{"formula": "NaSb₃O₈", "sg": "#166", "case": "(0001) face", "xc": "ML-DFT-r2SCAN", "surface energy [J/m²]": 0.33}
{"formula": "U₃Ti₄Fe₁₆Sb", "sg": "#215", "case": "(1 1 0) face", "xc": "ML-DFT-r2SCAN", "surface energy [J/m²]": 2.14}